Crystal  Symmetry  Case  Method  Remark  Result
PdSeO3  P21/m  Ce on Pd's site  ML-r²SCAN+rVV10 with HSE06 band edges  further charges may be stable  transition level above valence band (+1/0) 1.9 eV
SrCu₄O₃  I4̄, no. 82  copper on the strontium site (Cu(Sr)), Δμ at the growth limit of lowest defect ΔHf  ML-r²SCAN with HSE06 band edges  further charges may be stable  formation energy with Fermi level in mid gap 0.8 eV
FeVO4·2H2O  P21/c  -  ML-r²SCAN+U  without LO-TO splitting  highest zone-center phonon 3673 cm-1
YAu₄Bi(303̄1) slab  P6/mmm, no. 191  -  ML-r²SCAN+D4  -  work function 4.3 eV
YF₃  Pnma, no. 62  vacancy on the yttrium sublattice (V(Y)), Δμ at the growth limit of lowest defect ΔHf  ML-r²SCAN with HSE06 band edges  further charges may be stable  formation energy with Fermi level in mid gap -0.8 eV
Y4In3GaCu6  C2/m  -  ML-DFT-r2SCAN  -  shear modulus 44 GPa
SrScF5  Immm  -  ML-PBEsol+U  -  electronic permittivity 2.1
LiFeMoO6  P-1  -  ML-r²SCAN+U  -  electron effective mass 10 m_e
non-crystalline 52.3Sc₂O₃·43.8SrO·3.9Al₂O₃  -  -  ML-r²SCAN+rVV10  a learned potential made the glass  density 4.0 g/cm³
amorphous Hf64Sc36 oxynitride with 47% N  -  -  ML-r²SCAN+rVV10  a learned potential made the glass  Young's modulus 157 GPa
amorphous Si39Sc35Ta20Al6 oxynitride with 23% N  -  -  an ML model of a learned potential  -  density 4.3 g/cm³
Li₄AsH  I4₁/a, no. 88  -  ML-DFT-r2SCAN  -  bulk modulus 35 GPa